Surrogate-model predictions

surrogate r2SCAN+rVV10 predicts that P63/mmc V2AlC(0001) on P2/c Lu2WO6(100) (remark: this method failed a lab check: work of separation) has an interface separation energy of 2.06 J m-2.
surrogate r2SCAN+rVV10 gives the orthorhombic perovskite SrRuO₃(010)/cubic CoGa(110) interface an interface separation energy of 2.4 J m-2.
surrogate r2SCAN+rVV10 predicts that the tetragonal NbP(103)/cubic TmMg(100) interface has an interface separation energy of 3.16 J m-2.
surrogate r2SCAN+rVV10 predicts that the hexagonal Pd₂Si(112̄1)/cubic LaMg(111) interface has an interface separation energy of 2.56 J m-2.
surrogate r2SCAN+rVV10 predicts that the hexagonal MnAs(101̄0)/hexagonal CuAlO₂(101̄0) interface (remark: this method failed a lab check: work of separation) has an interface separation energy of 0.61 J m-2.
surrogate r2SCAN+rVV10 gives the cementite-type Cr₃C(001)/orthorhombic MgGeN₂(100) interface (remark: this method failed a lab check: work of separation) an interface separation energy of 3.72 J m-2.
surrogate r2SCAN+rVV10 predicts that the L12 Ni₃Si(100)/monoclinic TaSe₃(102̄) interface has an interface separation energy of 2.36 J m-2.
surrogate r2SCAN+rVV10 gives the fluorite-type HgF₂(100)/tetragonal KrF₂(101) interface an interface separation energy of 0.37 J m-2.
surrogate r2SCAN+rVV10 predicts that the cubic KCl(100)/orthorhombic Ba₂ZnSb₂(010) interface has an interface separation energy of 0.31 J m-2.
surrogate r2SCAN+rVV10 gives the cubic ZnGa₂O₄(100)/cubic KZnF₃(110) interface an interface separation energy of 1.76 J m-2.
surrogate r2SCAN+rVV10 predicts that the C15 YRh₂(111)/cubic CuCl(110) interface (remark: this method failed a lab check: work of separation) has an interface separation energy of 2.08 J m-2.
surrogate r2SCAN+rVV10 predicts that the tetragonal HfO₂(001)/trigonal Ge₂Sb₂Te₅(0001) interface has an interface separation energy of 0.36 J m-2.
surrogate r2SCAN+rVV10 gives Pm-3m ScRh3(110) on F-43m ScNiBi(110) (remark: this method failed a lab check: work of separation) an interface separation energy of 3.12 J m-2.
surrogate r2SCAN+rVV10 predicts that the rhombohedral InSe(0001)/tetragonal ZrO₂(001) interface has an interface separation energy of 0.33 J m-2.
surrogate r2SCAN+rVV10 gives the hexagonal ZrNi₃(101̄0)/tetragonal Sr₂TiO₄(110) interface (remark: this method failed a lab check: work of separation) an interface separation energy of 1.71 J m-2.
surrogate r2SCAN+rVV10 gives the orthorhombic CaSO₄(010)/cubic BAs(100) interface an interface separation energy of 0.57 J m-2.
surrogate r2SCAN+rVV10 predicts that Fm-3m HoS(100) on I4/mmm Pt2Si(112) has an interface separation energy of 2.05 J m-2.
surrogate r2SCAN+rVV10 gives the hexagonal Ti(0001)/rhombohedral RbLaS₂(0001) interface (remark: this method failed a lab check: work of separation) an interface separation energy of 0.28 J m-2.
surrogate r2SCAN+rVV10 predicts that P31c Si3N4(10-10) on Fm-3m ThO2(110) has an interface separation energy of 2.24 J m-2.
surrogate r2SCAN+rVV10 gives the tetragonal V₃B₂(100)/tetragonal MoO₂(101) interface an interface separation energy of 3.66 J m-2.
surrogate r2SCAN+rVV10 predicts that the cubic RuAl(100)/tetragonal Zr₃Te(110) interface has an interface separation energy of 5.79 J m-2.
surrogate r2SCAN+rVV10 gives the hexagonal MoN(101̄0)/delafossite PtCoO₂(0001) interface an interface separation energy of 5.28 J m-2.
surrogate r2SCAN+rVV10 gives the cubic Fe(110)/orthorhombic ScGe₂(021) interface an interface separation energy of 3.16 J m-2.
surrogate r2SCAN+rVV10 predicts that the face-centered cubic Ag(100)/CsCl-type YbIn(111) interface has an interface separation energy of 2 J m-2.
surrogate r2SCAN+rVV10 gives the bcc Mo(100)/rhombohedral Bi₃Se₄(0001) interface an interface separation energy of 3.08 J m-2.
surrogate r2SCAN+rVV10 gives the TiSi₂(010) [Cmcm]/tetragonal Fe₂B(001) interface an interface separation energy of 4.93 J m-2.
surrogate r2SCAN+rVV10 gives the rock-salt TbN(100)/rhombohedral Fe₂O₃(0001) interface an interface separation energy of 2.29 J m-2.
surrogate r2SCAN+rVV10 gives F-43m TiPtSn(110) on Pnma SnS(100) an interface separation energy of 1.37 J m-2.
surrogate r2SCAN+rVV10 gives the L12 CuAu₃(110)/cubic VN(100) interface an interface separation energy of 1.73 J m-2.
surrogate r2SCAN+rVV10 predicts that the tetragonal Cr₅B₃(001)/cubic ZnS(100) interface (remark: this method failed a lab check: work of separation) has an interface separation energy of 3.25 J m-2.
surrogate r2SCAN+rVV10 gives the hexagonal WN(0001)/cubic YMg(100) interface an interface separation energy of 5.31 J m-2.
surrogate r2SCAN+rVV10 predicts that the ferroelectric orthorhombic ZrO₂(100)/orthorhombic AlGaN₂(010) [wurtzite (10-10)] interface has an interface separation energy of 1.69 J m-2.